crystal, space group, case, method, remark, result
"AlAs0.875Sb0.125–Al0.5625Ga0.4375As0.8125Sb0.1875 heterointerface, strained to InP (001)", -, -, ML-HSE06 + SOC, this method failed a lab check, electron barrier from the first layer into the second 0.17 eV
tetragonal Tl4TiO4, P4/mbm, -, ML-DFT (r2SCAN), -, electronic permittivity by r2SCAN 6.21
monoclinic Rb5Li5U2S10, P21, (10-1) face, ML-DFT (r2SCAN), -, ionization potential 3.57 eV
Ca6As2Se3, C2/m, Ca on Se's site, ML-r²SCAN with HSE06 band edges, further charges may be stable, transition level above valence band (0/-1) 1.36 eV
Sr(OH)Br, C2/m, "H migration by the vacancy mechanism, charge: 3, path: the easiest", ML-r²SCAN on a learned potential's paths, -, migration barrier 0.51 eV
amorphous Hf55Al25Si20 oxynitride with 76% N, -, -, ML-r²SCAN+rVV10, a learned potential made the glass, Young's modulus 180 GPa
cubic Rb2KLuF6, Fm-3m, -, ML-DFT (r2SCAN), -, bulk modulus 35.1 GPa
hexagonal Ti7V9N18, P63/mmc, -, ML-DFT (r2SCAN), -, formation energy -1.50 eV/atom
amorphous Si-La-B-O (cation ratio Si:La:B = 69:21:10), -, -, ML-r²SCAN+rVV10, a learned potential made the glass, density 3.24 g/cm³
monoclinic Au6In5, Cm, (401) face, ML-DFT (r2SCAN), -, surface energy 0.62 J/m2
"BiInO3–BaTi0.75Ge0.25O3 heterointerface, strained to NaSbO3 (001)", -, -, an ML model of a dielectric-dependent hybrid + SOC, this method failed a lab check, hole barrier from the first layer into the second 0.84 eV
amorphous Hf58Lu42 oxynitride with 47% N, -, -, ML-DFT (r2SCAN), a learned potential made the glass, static dielectric constant 21.5